Estimates, from a fitted model

Columns: ML-estimated bandgap [eV]; ML-estimated Debye θ [K]; ML-estimated bulk modulus K [GPa]; ML-estimated volume per atom [Å³]; ML-estimated melting temperature [K]
Sr$_2$C$_{0.92}$Ti$_{0.08}$O$_4$ 4.7 370 69 14.25 1700
Cs$_2$RbBiCl$_6$ 3.3 140 15.4 35.9 910
K1.94Ag0.06TeI6 1.4 110 14.1 42.0 740
Ca2Mg0.96Ni0.04IrO6 0.9 490 142 11.53 1800
Na2CaO2 5.3 550 72 13.89 1700
EuHgSnSe4 1.8 160 33.6 28.7 1100
Al$_{0.1}$Cd$_{0.85}$Sb$_{0.15}$Te$_{0.9}$ 1.3 160 38.2 33.1 1100
Cs$_{1.88}$K$_{0.12}$SiS$_3$ 3.7 150 16.5 32.6 970